Estimated by a model fitted to DFT

Formula & Space group & System & Method & Remark & Result \\
\hline
gallium(III) oxide & C2/m, #12 & vacancy-assisted diffusion of substitutional As on O sites, β-phase, q = -1 & ML-DFT-HSE06 & - & migration barrier 3.78 eV \\
magnesia & - & N_{O}–Y_{Mg} pair & estimated DFT-HSE06 & - & Eb (positive if bound) for neutral defects 4.8 eV \\
aluminum nitride & - & Li_{Al}–Re_{Al} pair & ML-estimated DFT-HSE06 & - & Eb (positive if bound) for Li_{Al}¹⁻ + Re_{Al}²⁺ → (Li_{Al}–Re_{Al})¹⁺ 2.01 eV \\
monoclinic hafnia & - & Cu_{Hf}–La_{Hf} pair & ML-predicted DFT-HSE06 & shallow levels aren't counted & (1−/0) acceptor level above the valence band 0.93 eV \\
zinc-blende Si₀.₅Ge₀.₅ & - & Sr_{Si}–Nᵢ pair, ordered alloy structure & ML-predicted DFT-HSE06 & - & Eb (positive if bound) for Sr_{Si}⁰ + Nᵢ¹⁺ → (Sr_{Si}–Nᵢ)¹⁺ 0.8 eV \\
cuprite (copper(I) oxide) & - & Ge_{Cu}–In_{Cu} pair & ML-predicted DFT-HSE06 & - & Eb (positive if bound) for Ge_{Cu}¹⁻ + In_{Cu}⁰ → (Ge_{Cu}–In_{Cu})¹⁻ 0.12 eV \\
Al2O3 & R-3c & Li migration by the vacancy mechanism, corundum, on Al's site, paired with a vacancy of Al, charge -5 & ML-DFT-r2SCAN & - & migration barrier 2.16 eV \\
iridium & - & vacancy-assisted diffusion of substitutional Pd on Ir sites & ML-DFT-r2SCAN & - & migration barrier 2.48 eV \\
zinc telluride & - & Nᵢ migration, q = -3 & ML-estimated DFT-r2SCAN & - & migration barrier 1.38 eV \\
zinc(II) selenide & - & vacancy-assisted diffusion of substitutional W on Zn sites, q = +2 & ML-estimated DFT-r2SCAN & - & migration barrier 2 eV \\
alpha-beryllia & - & S_{O}–Si_{O} pair & surrogate DFT-HSE06 & - & Eb (positive if bound) for S_{O}⁰ + Si_{O}¹⁺ → (S_{O}–Si_{O})¹⁺ 1.36 eV \\
wurtzite GaN & P63mc & C on Ga's site next to Ga on N's site & surrogate DFT-HSE06 & shallow levels aren't counted & (0/1+) donor level above the valence band 2.02 eV \\